formula, space group, case, functional, remark, result
Sr(001)/layered boron nitride-structured BN(0001), -, -, ML-r2SCAN+rVV10, this method failed a lab check, work of separation 0.3 J/m^2
As1 O2 Tc1, "Pmmn, #59", -, ML-r2SCAN+U, -, shear modulus 57 GPa
"amorphous zirconium tungsten lutetium titanium oxide (W/(Zr+W+Lu+Ti) = 0.24, Lu/(Zr+W+Lu+Ti) = 0.14, Ti/(Zr+W+Lu+Ti) = 0.12)", -, -, ML-r2SCAN+rVV10, a learned potential made the glass, ρ 6.1 g/cm3
Ca2ZnAl2, P-1, -, ML-r2SCAN+rVV10, -, shear modulus 29 GPa
As0.24Sb0.15Se0.61 glass, -, -, ML-r2SCAN+D3, a learned potential made the glass, estimated bandgap without tail states 1.6 eV
crystalline VC on amorphous HfSiO4, -, -, ML-DFT-r2SCAN, a learned potential made the glass, unrelaxed work of separation 0.7 J/m^2
"SiO2(001) (P4_12_12)/SnWO4(010) interface, fit 3", -, -, ML-r2SCAN+rVV10 with HSE06 band edges, -, band offset VBM(SiO2) − VBM(SnWO4) -3.3 eV
Fm-3m CsH(110) on Pnma CaTiO3(100), -, -, ML-r2SCAN+rVV10, this method failed a lab check, work of separation 0.8 J/m^2
La3Ga5O12, Ia-3d, Pt on Ga's site, "an ML model of the study of a defect (r2SCAN, against HSE06's band edges)", further charges may be stable, defect formation energy at mid-gap under the most favorable growth conditions 0.3 eV
Tl2MoCrO6, Cm, -, "ML-r2SCAN+U, without spin-orbit coupling, over all directions", -, electron effective mass m* 2.8 m0
Al2 Pt2 Zn1(100) slab, "P4/mbm, #127", -, an ML model of the study of adsorption in HSE06+D4 (starting from r2SCAN's structures), -, ΔE_F* (HSE06+D4) -1.7 eV
Mn2 Pt9 Ru4 V5 Zn1, "P4/mmm, #123", -, ML-DFT-r2SCAN, -, estimated E_gap 0.0 eV
HfF4, Pmm2, O on F's site, ML-DFT-HSE06, further charges may be stable, trap level Et − Ev (0/-) 3.5 eV
La2 O5 Ti1, "Ccce, #68", -, ML-r2SCAN+U, -, shear modulus 46 GPa
B2 Pd1 Sn1, "C2/m, #12", -, ML-DFT-r2SCAN, -, estimated E_gap 0.0 eV
Br1 La1 Te1, "Pnma, #62", -, ML-DD-r2SCANH with spin-orbit coupling, -, estimated E_gap 1.8 eV
Ge4 N13 Sc1 Si5, "P1, #1", -, ML-DFT-r2SCAN, -, shear modulus 104 GPa
Ac4 Ce20 N21 P3, "Pm, #6", -, ML-rev-vdW-DF2, -, estimated E_gap 0.0 eV
Ge1 P4 Si1 Zn2, "I-4, #82", -, ML-DFT-r2SCAN, -, optical permittivity ε_opt 10
La2PtGa2, C2/m, -, ML-DFT-r2SCAN, -, plasma frequency 2.5 eV
Zr2Ru, Cmcm, -, ML-DFT-r2SCAN, -, heat of formation -0.4 eV/atom
ML α-In2Se3 (octahedral In down) supported on Os(10-10), -, -, ML-r2SCAN+rVV10 with HSE06 band edges, this method failed a lab check, electron Schottky barrier 0.0 eV
Al5 Cu1 Te8, "C2, #5", Br-on-Te substitution, ML-r2SCAN+rVV10 with HSE06 band edges, further charges may be stable, trap level Et − Ev (0/-) 1.5 eV
Li(110) deposited on CaMg2As2(10-11), -, -, ML-r2SCAN+rVV10, this method failed a lab check, work of separation 0.7 J/m^2